Se0.41Ge0.39As0.2 glass was studied in ML-r2SCAN+rVV10 (remark: a learned potential made the glass), where its formation energy per atom equals -0.07 eV/atom. a monoclinic Cr2CdF8(11-1) slab in C2/m (from the bulk band edges) was studied in ML-r2SCAN+U, where its ionisation energy equals 8.12 eV. Within ML-hybrid DFT (HSE06), Y2Mg2GeO7 in P-421m is found to have a high-frequency dielectric constant of 3.19. Within ML-HSE06 + SOC, CdSe/In0.3125Al0.1875Ga0.5As on Zn0.125Cd0.875Se(001) (remark: this method failed a lab check) is found to have an Ec(In0.3125Al0.1875Ga0.5As) - Ec(CdSe) of 0.17 eV. Within ML-r2SCAN+rVV10 on a learned potential's paths, copper vacancy hopping in orthorhombic Cs2CuP in Cmcm (ion charge: 1, path: the easiest) is found to have an Em of 1.10 eV. Within ML-DFT (r2SCAN), hexagonal MgPdAl in P-62m is found to have an intraband plasma frequency of 5.48 eV. The (100) surface of TmAlO3 in Pnma was studied in an ML model of the study of adsorption in HSE06 (starting from r2SCAN+rVV10's structures), where its adsorption energy E_ads of CO calculated with the HSE06 hybrid functional equals -0.52 eV. Within ML-r2SCAN+rVV10, rhombohedral Sr7GeSe5S4 in R3 is found to have a rigidity modulus of 24.8 GPa. A (10-10)-oriented surface of hexagonal barium germanate (BaGeO3) in P6_3/mmc was studied in ML-DFT (r2SCAN), where its surface energy σ equals 0.64 J/m². Within ML-r2SCAN+rVV10, Se0.48Te0.3Sb0.22 glass (remark: a learned potential made the glass) is found to have a Young's modulus of 19.2 GPa. The (001) surface of ZrGaIr in Cmcm was studied in ML-DFT (r2SCAN), where its work function equals 4.10 eV. Within ML-DFT (r2SCAN), a neutral bismuth-site vacancy in tetragonal CaBiSiS4 in P4/nnc (Bi-rich) is found to have a formation enthalpy of 1.98 eV. Within ML-r2SCAN+rVV10, amorphous Al68Zn32 oxide (remark: a learned potential made the glass) is found to have a formation energy per atom of -2.77 eV/atom. a Ni2Ge contact on GaP(110) was studied in ML-DFT (r2SCAN), where its interface energy per unit area equals 0.96 J/m². Mg(0001) on wurtzite-structured AlN(11−20) was studied in ML-r2SCAN+rVV10 with HSE06 band edges, where its φBn equals 2.52 eV. an a-BSmO3 gate dielectric on GaN was studied in ML-r2SCAN with hybrid band edges (remark: a learned potential made the glass; this method failed a lab check; 4f levels left out), where its conduction band offset (BSmO3 minus GaN) equals 2.59 eV.